Q: What does ML-HSE06 give for a Tl-on-S antisite (TlS) in Tl3S5 in P-1 (remark: further charges may be stable)?
A: The (0/1+) CTL above the VBM is 0.94 eV.

Task: estimate the ML-r²SCAN result for CuSr2TlO5 in P4/mmm.
Answer: formation energy per atom -1.79 eV per atom

Q: What does ML-r2SCAN+rVV10 give for Ba3HfTe2P2Se8 in P21 (remark: without LO-TO splitting)?
A: The top zone-centre optical mode is 464 cm⁻¹.

Q: What does ML-DD-RSH-CAM give for a K monovacancy (VK) in Th2PbK2Te6 in C2/m (remark: further charges may be stable)?
A: The (0/1+) CTL above the VBM is 0.23 eV.

Task: estimate the ML-r2SCAN+rVV10 result for a film of cubic BaS(100) on C49 ZrSi2(010) (remark: this method failed a lab check).
Answer: ideal work of separation (W_sep) 1.12 J m-2

Q: What does ML-HSE06 give for interstitial O (O(i)) in La2CaO4 in C2/m (remark: further charges may be stable)?
A: The (1−/0) CTL above the VBM is 1.69 eV.

Task: estimate the ML-r2SCAN, quasi-harmonic to first order result for BeMg3S4 in I-42m.
Answer: mean linear thermal expansion coefficient at 300 K from r2SCAN 5.9 ppm/K

Q: What does ML-r2SCAN+rVV10 give for the Ti2CCl2–1L-SnO interface?
A: The unrelaxed work of adhesion is 0.19 J m-2.

Q: What does ML-r²SCAN give for InTaO4 (indium tantalate) in C2/c (remark: without LO-TO splitting)?
A: The top zone-centre optical mode is 825 cm⁻¹.

Task: estimate the ML-r²SCAN result for Ni with Zn in solid solution (800 K).
Answer: free energy of solute segregation to grain boundaries -0.17 eV

Q: What does ML-HSE06 + spin-orbit coupling give for an In0.375Ga0.625As0.125Sb0.875/In0.375Al0.625As0.1875Sb0.8125 heterostructure, coherently strained to (001)-oriented AlSb (remark: this method failed a lab check)?
A: The conduction band offset ΔE_c (positive if lower in In0.375Ga0.625As0.125Sb0.875) is 0.63 eV.

Task: estimate the ML-HSE06 result for interstitial Y (Y(i)) in YTaO4 (yttrium tantalate) in I4_1/a (remark: further charges may be stable).
Answer: (1−/0) CTL above the VBM 5.26 eV

Task: estimate the ML-r2SCAN+rVV10 result for C10H14O2 in P2_1/c.
Answer: m_h 6.5 m₀

Q: What does ML-r2SCAN+rVV10 with HSE06 band edges give for a film of monoclinic Ta2O5(110) on cubic Sc4C3(110)?
A: The valence band offset ΔE_v (positive if lower in Sc4C3) is -4.17 eV.

Task: estimate the ML-HSE06+D3 result for HgCN2 (mercury(II) cyanamide) in P2_1/c.
Answer: estimated energy band gap 3.15 eV

Task: estimate the ML-r2SCAN+rVV10 result for InGeS3 in R-3.
Answer: conduction-band effective mass 0.227 m₀